## amorphous germanium-silicon-antimony-selenium (21 at.% Ge, 12 at.% Si, 5 at.% Sb and 62 at.% Se)
ML-hybrid DFT (HSE06) results
remark: a learned potential made the glass
estimated E$_{gap}$ (excl. tail states): 2.31 eV